Output of a DFT surrogate for materials that may not exist (not simulated directly):

indium monophosphide (InP) in F-43m, Ba_In, at the chemical potential limit most favorable to the defect | ML-r2SCAN+rVV10 with HSE06 band edges (remark: further charges may be stable) | ΔH_f (E_F = E_VBM + E_g/2) 2.89 eV
ZnRh2Se4 in Fd-3m, Br_Se, at the chemical potential limit most favorable to the defect | ML-r2SCAN with HSE06 band edges (remark: further charges may be stable) | ΔH_f (E_F = E_VBM + E_g/2) 0.85 eV
AgBiSe2 in R-3m, Er on Ag's site, in the growth that favours it most | ML-r2SCAN with HSE06 band edges (remark: further charges may be stable) | ΔH_f (E_F = E_VBM + E_g/2) 0.34 eV
Cd2SeS in P-4m2, N on Se's site, in the growth that favours it most | ML-r2SCAN+rVV10 with HSE06 band edges (remark: further charges may be stable) | ΔH_f (E_F = E_VBM + E_g/2) 3.03 eV
dialuminum trisulfide (Al2S3) in C2/m, Al_S, at the chemical potential limit most favorable to the defect | ML-r2SCAN+rVV10 with HSE06 band edges (remark: further charges may be stable) | ΔH_f (E_F = E_VBM + E_g/2) 2.07 eV
Bi4(P2Se6)3 in P-1, Co on Se's site, in the growth that favours it most | ML-r2SCAN+rVV10 with HSE06 band edges (remark: further charges may be stable) | ΔH_f (E_F = E_VBM + E_g/2) 1.97 eV
indium(III) formate (C3H3InO6) in P6_3, C_In, at the chemical potential limit most favorable to the defect | ML-r2SCAN with HSE06 band edges (remark: further charges may be stable) | ΔH_f (E_F = E_VBM + E_g/2) 2.83 eV
Y2GeS4 in Fd-3m, O_S, at the chemical potential limit most favorable to the defect | ML-r2SCAN+rVV10 with HSE06 band edges (remark: further charges may be stable) | ΔH_f (E_F = E_VBM + E_g/2) 1.02 eV
zinc metagermanate (ZnGeO3) in R3c, Sm_Zn, at the chemical potential limit most favorable to the defect | ML-r2SCAN with HSE06 band edges (remark: further charges may be stable) | ΔH_f (E_F = E_VBM + E_g/2) 0.36 eV
Cd4CaO5 in I4/m, Ga_O, at the chemical potential limit most favorable to the defect | ML-r2SCAN with HSE06 band edges (remark: further charges may be stable) | ΔH_f (E_F = E_VBM + E_g/2) 2.16 eV
Hf3ZrO8 in P-1, Ru_Zr, at the chemical potential limit most favorable to the defect | ML-r2SCAN with HSE06 band edges (remark: further charges may be stable) | ΔH_f (E_F = E_VBM + E_g/2) 1.27 eV
Zn3CdS4 in Pmn21, S on Cd's site, in the growth that favours it most | ML-r2SCAN with HSE06 band edges (remark: further charges may be stable) | ΔH_f (E_F = E_VBM + E_g/2) 2.10 eV
BaCaTe4 in P4/nbm, As on Te's site, in the growth that favours it most | ML-r2SCAN+rVV10 with HSE06 band edges (remark: further charges may be stable) | ΔH_f (E_F = E_VBM + E_g/2) 0.74 eV
Mg2CdSe3 in Cc, interstitial H | an ML model of the study of a defect (r2SCAN+rVV10, against HSE06's band edges) (remark: further charges may be stable) | defect formation energy for a midgap Fermi level, minimized over the allowed atomic chemical potentials 1.84 eV
InGa3As4 in Cmce, Al_In, at the chemical potential limit most favorable to the defect | ML-r2SCAN+rVV10 with HSE06 band edges (remark: further charges may be stable) | ΔH_f (E_F = E_VBM + E_g/2) 0.00 eV
LaWB4 in Pbam, B vacancy, in the growth that favours it most | ML-r2SCAN with HSE06 band edges (remark: further charges may be stable) | ΔH_f (E_F = E_VBM + E_g/2) 2.25 eV
In3AlAs4 in I-42m, As_i | an ML model of the study of a defect (r2SCAN+rVV10, against HSE06's band edges) (remark: further charges may be stable) | defect formation energy for a midgap Fermi level, minimized over the allowed atomic chemical potentials 2.74 eV
Zn4Se3S in R3m, interstitial Au | an ML model of the study of a defect (r2SCAN, against HSE06's band edges, with one trapped carrier's self-interaction removed) (remark: further charges may be stable) | defect formation energy for a midgap Fermi level, minimized over the allowed atomic chemical potentials 1.90 eV
GaAl3Sb4 in P-43m, Sm_Ga, at the chemical potential limit most favorable to the defect | ML-r2SCAN+rVV10 with HSE06 band edges (remark: further charges may be stable) | ΔH_f (E_F = E_VBM + E_g/2) 2.45 eV
takedaite (tricalcium borate), Si_B, at the chemical potential limit most favorable to the defect | ML-r2SCAN with HSE06 band edges (remark: further charges may be stable) | ΔH_f (E_F = E_VBM + E_g/2) 2.06 eV
Mg2SnSiP4 in I-4, Ce_Mg, at the chemical potential limit most favorable to the defect | ML-r2SCAN with HSE06 band edges (remark: further charges may be stable) | ΔH_f (E_F = E_VBM + E_g/2) 1.84 eV
HfMo2O8 in C2/c, Sb on O's site, in the growth that favours it most | ML-r2SCAN with HSE06 band edges (remark: further charges may be stable) | ΔH_f (E_F = E_VBM + E_g/2) 3.00 eV
carborundum (SiC) in P6_3mc, S_i | an ML model of the study of a defect (r2SCAN, against HSE06's band edges) (remark: further charges may be stable) | defect formation energy for a midgap Fermi level, minimized over the allowed atomic chemical potentials 8.07 eV
CdAs2 in I4122, N on As's site, in the growth that favours it most | ML-r2SCAN+rVV10 with HSE06 band edges (remark: further charges may be stable) | ΔH_f (E_F = E_VBM + E_g/2) 2.45 eV